Cmcm ScSi(111) on P41212 TeO2(100), fit 3 | ML-r²SCAN+rVV10 (remark: this method failed a lab check) | W$_{sep}$: 2.22 J/m²
film of Ca$_2$Ge(100) (Pnma) on SiS$_2$(110) (Ibam) | ML-r²SCAN+rVV10 (remark: this method failed a lab check) | W$_{sep}$: 0.43 J/m²
film of MgAu(110) (Pm-3m) on AlTaO$_4$(010) (Pbcn) | ML-r²SCAN+rVV10 (remark: this method failed a lab check) | W$_{sep}$: 1.13 J/m²
film of Na$_2$O(110) (Fm-3m) on Bi$_2$TeO$_6$(110) (Cmce) | ML-r²SCAN+rVV10 (remark: this method failed a lab check) | W$_{sep}$: 1.70 J/m²
film of MnTe(0001) (P6$_3$/mmc) on NaInSe$_2$(11-20) (R-3m) | ML-r²SCAN+rVV10 (remark: this method failed a lab check) | W$_{sep}$: 0.39 J/m²
film of Pt(100) (Fm-3m) on NbIr$_3$(100) (Pm-3m) | ML-r²SCAN+rVV10 (remark: this method failed a lab check) | W$_{sep}$: 6.13 J/m²
film of NbO(100) (Pm-3m) on AgCoO$_2$(0001) (P6$_3$/mmc) | ML-r²SCAN+rVV10 (remark: this method failed a lab check) | W$_{sep}$: 2.63 J/m²
film of PaOBr$_3$(10-1) (C2/m) on Pt$_2$Ge(112) (I4/mmm), coincidence cell 3 | ML-r²SCAN+rVV10 (remark: this method failed a lab check) | W$_{sep}$: 0.36 J/m²
P63/mmc Nb4AlC3(0001) on Fddd TiSi2(111) | ML-r²SCAN+rVV10 (remark: this method failed a lab check) | W$_{sep}$: 3.80 J/m²
film of BaTe(100) (Fm-3m) on Si(100) (Fd-3m), coincidence cell 2 | ML-r²SCAN+rVV10 (remark: this method failed a lab check) | W$_{sep}$: 0.79 J/m²
film of NbSe$_2$(0001) (P6$_3$/mmc) on MoSe$_2$(0001) (P6$_3$/mmc) | ML-r²SCAN+rVV10 (remark: this method failed a lab check) | W$_{sep}$: 0.36 J/m²
film of AlF$_3$(10-14) (R-3c) on In$_4$Sn$_3$O$_{12}$(01-1) (P-1) | ML-r²SCAN+rVV10 (remark: this method failed a lab check) | W$_{sep}$: 1.39 J/m²
film of Nb$_2$O$_5$(001) (C2/c) on Si(111) (Fd-3m), coincidence cell 2 | ML-r²SCAN+rVV10 (remark: this method failed a lab check) | W$_{sep}$: 1.65 J/m²
F-43m ScNiBi(110) on P6/mmm La10Si8O3(10-10) | ML-r²SCAN+rVV10 (remark: this method failed a lab check) | W$_{sep}$: 1.85 J/m²
film of Ta$_2$Ni(211) (I4/mcm) on ZrO$_2$(110) (Fm-3m) | ML-r²SCAN+rVV10 (remark: this method failed a lab check) | W$_{sep}$: 2.67 J/m²
Pm-3m ZrRu(100) on P4/nmm BaHBr(001) | ML-r²SCAN+rVV10 (remark: this method failed a lab check) | W$_{sep}$: 0.88 J/m²